At the ML model of the study of a defect (r2SCAN, against HSE06's band edges) level, O_i in C3H5N3S (P2_1/c) (remark: further charges may be stable) shows a defect formation energy at mid-gap under the most favorable growth conditions of 1.74 eV.
According to ML-r2SCAN+rVV10 with HSE06 band edges, a vanadium dopant on a tungsten site in WS2 (R3m) (Δμ at the growth limit of lowest defect ΔH_f) (remark: further charges may be stable) has a defect formation energy E^f for a mid-gap Fermi level of -0.52 eV.
According to ML-r2SCAN+rVV10 with HSE06 band edges, interstitial Se in Y2SnSe4 (Cmc21) (in the growth that favours it most) (remark: further charges may be stable) has a defect formation energy E^f for a mid-gap Fermi level of 1.14 eV.
According to ML-r2SCAN with HSE06 band edges, Cu_O in La2OSeF2 (R-3m) (Δμ at the growth limit of lowest defect ΔH_f) (remark: further charges may be stable) has a defect formation energy E^f for a mid-gap Fermi level of 2.08 eV.
At the ML model of the study of a defect (r2SCAN, against HSE06's band edges) level, H_i in Li2Sn2Se3 (C2/m) (remark: further charges may be stable) shows a defect formation energy at mid-gap under the most favorable growth conditions of 1.44 eV.
At the ML model of the study of a defect (r2SCAN, against HSE06's band edges) level, Ga_Ge in ordered Sn0.25Ge0.5Si0.25 (I-42d) (remark: further charges may be stable) shows a defect formation energy at mid-gap under the most favorable growth conditions of -0.02 eV.
At the ML-r2SCAN with HSE06 band edges level, Au_Mg in BaMgF4 (Cmc2_1) (Δμ at the growth limit of lowest defect ΔH_f) (remark: further charges may be stable) shows a defect formation energy E^f for a mid-gap Fermi level of 1.45 eV.
At the ML model of the study of a defect (r2SCAN, against HSE06's band edges) level, Ta_Ga in GaP (P6_3mc) (remark: further charges may be stable) shows a defect formation energy at mid-gap under the most favorable growth conditions of 3.20 eV.